{"compound": "Mg3Rh4Si", "space_group": "P4/mmm", "method": "ML-DFT (r2SCAN)", "compressional wave velocity [km/s]": 5.95}
{"compound": "Ba2ZnGe2O7", "space_group": "P-421m", "method": "ML-r2SCAN+U", "compressional wave velocity [km/s]": 5.07}